K2CoSi3O8(1 -1 0) surface (space group P1), from the bulk band edges by ML-r2SCAN+U → E_vac − E_VBM 5.12 eV
C (space group P63/mmc), dilute Sr solute by ML-r2SCAN+rVV10 → solution energy relative to the elemental solute 7.49 eV